{"formula": "H₅O₂ScF₄", "sg": "P2₁/c", "xc": "ML-HSE06", "estimated energy band gap [eV]": 8.7}
{"formula": "Cs2MnH9", "sg": "P-62m", "xc": "ML-HSE06", "estimated energy band gap [eV]": 5.3}